Ag3Sb on GaN(0001)
functional: ML-r2SCAN
interfacial energy γ: 1.39 J/m²

V3Pt–H-terminated diamond (100) interface
functional: ML-r2SCAN
interfacial energy γ: 2.84 J/m²

Lu3Si5 on diamond(111)
functional: ML-r2SCAN
interfacial energy γ: 2.75 J/m²

YPt2–F-terminated diamond (110) interface
functional: ML-r2SCAN
interfacial energy γ: -3.85 J/m²

TiFe2–InAs (100) interface
functional: ML-r2SCAN
interfacial energy γ: 1.40 J/m²

TiB–AlAs (110) interface
functional: ML-r2SCAN
interfacial energy γ: 1.46 J/m²

Ta5Si3–AlGaN2 (10-10) interface
functional: ML-r2SCAN
interfacial energy γ: 2.07 J/m²

Ti2Ga–InGaAs2 (110) interface
functional: ML-r2SCAN
interfacial energy γ: 0.41 J/m²

GdSi–β-Ga2O3 (010) interface
functional: ML-r2SCAN
interfacial energy γ: -1.44 J/m²

V3Ge–GaN (000-1) interface
functional: ML-r2SCAN
interfacial energy γ: 1.02 J/m²

ZrAs–CdTe (110) interface
functional: ML-r2SCAN
interfacial energy γ: 0.64 J/m²

Ta2Co–O-terminated diamond (111) interface
functional: ML-r2SCAN
interfacial energy γ: -4.77 J/m²